Output of a DFT surrogate for possibly hypothetical materials:

MgCu3Zn2(001) (space group P4/mmm) by ML-r2SCAN+rVV10 -> work function φ 3.6 eV
monolayer WSSe (S side down) on Cu(110) by ML-r2SCAN+rVV10 -> unrelaxed work of adhesion 1.0 J/m^2
Sr7Sb2F20 (space group C2/m) by ML-r2SCAN+rVV10 -> shear modulus 32 GPa
β-Al1.25In0.25Ga0.5O3/β-Al0.5Ga1.5O3 on β-Al0.75In0.25GaO3(−201) by an ML model of a dielectric-dependent hybrid + spin-orbit coupling (remark: this method failed a lab check) -> valence band offset E_v(first layer) − E_v(second layer) -0.1 eV
Ni2Ta2Te5 (space group Cm) by ML-r2SCAN+rVV10 -> E_form -0.3 eV atom⁻¹
IrSn2 on SiGe(110) by ML-r2SCAN with HSE06 band edges (remark: this method failed a lab check) -> Φ_Bn 0.8 eV
BiAsTeSeS (space group P21) by ML-r2SCAN+rVV10, averaged at 300 K -> direction-averaged hole mass 0.6 m₀
PdCu3As (space group P21/m) by ML-r²SCAN -> Drude plasma frequency 4.6 eV
YVO4 (space group Cmcm), F_O center, in the growth that favours it most by ML-r2SCAN with HSE06 band edges (remark: further charges may be stable) -> energy of defect formation with the Fermi level at the gap centre 0.2 eV
AgNbY3 (space group R-3c) by ML-r²SCAN -> bulk elastic modulus 61 GPa
TaMoN contact to ZnO(000-1) by ML-r²SCAN -> interface energy E_int -2.6 J/m^2
La (space group Fm-3m), In as a dilute alloying solute by ML-r²SCAN -> solution energy relative to the elemental solute -1.2 eV
Zn4Cd3B3Sb12Te4P (space group P1) by ML-r2SCAN and r2SCAN+rVV10 -> low-frequency dielectric constant 15
amorphous Nb0.83Bi0.17O2.33 by ML-r²SCAN (remark: a learned potential made the glass) -> static relative permittivity 26
Ir(111) bonded to wurtzite-type BeO(11−20) by ML-r2SCAN+rVV10 with HSE06 band edges -> Φ_Bn 5.8 eV
amorphous Si45Zn28Y17Na10 oxide by ML-r2SCAN+rVV10 (remark: a learned potential made the glass) -> tensile modulus 76 GPa